Estimates, from a fitted model

ML-estimated band gap energy [eV]
NiH12Cl2O14: 5.1
AgSe6As0.8ScP1.2: 1.5
BiTbSb2O8: 3.2
ZrMn3Se2Br6: 2.5
As2Fe3Se6 (Cmcm, No. 63): 0.64
Zn0.7Cu0.3GeO2: 2.5
Cs3Nb2SbS11: 2.0
Ir0.15Ge0.85O2: 2.9
Li0.5Mg0.58Ge1.5Ga0.42N3: 3.8
AlNa2Br5: 5.4
SrHgSi0.8Sn0.2S4: 3.1
TeBr4: 2.4
In2O2.99N0.01: 3.2
Ga4SnTe7 (Pc): 1.3
FeCuSiO: 0.9
Cd12Ge17(Bi4O29)2: 3.3
C24H66N6O3Ta3Re17: 3.0
CsH4CSN2Cl: 4.7
ZnSbAuSe2S: 1.4
Tl6SeO4: 1.6
ZnEu2Ge2O7: 2.7
Zn3Be2Li2As4: 1.5
HfTe0.9Se0.1O5: 3.9
Na3Te3In: 2.0
Ag2In2GeS1.2Se4.8 (Cc, No. 9): 1.7
GaTeCl4: 2.9
BaSrAl4O8 (Imm2): 6.5
FeIn2K5Br14: 2.3
EuCs3Cl6: 3.0
Sn0.08Ca0.92O: 5.4
MgCO2.4S0.6: 5.4
Pb0.9Ag0.1O: 2.3